1. monolayer phosphorene on RuAl(110): ML-r2SCAN+rVV10 with HSE06 band edges (remark: this method failed a lab check) E$_c$ − E$_F$ at the interface 0.43 eV
2. RuAl(110) on LaOCl(001) (matlockite structure): ML-r2SCAN+rVV10 (remark: this method failed a lab check) reversible work per unit area to separate the interface into two free surfaces 0.52 J m⁻²
3. a-Sn$_{0.8}$Dy$_{0.2}$O$_{1.9}$/SiGe: ML-r2SCAN with hybrid band edges (remark: a learned potential made the glass; this method failed a lab check; 4f levels left out) electron injection barrier -0.72 eV
4. S$_7$Te (P2$_1$): ML-r2SCAN+rVV10 average electron effective mass 1.32 m0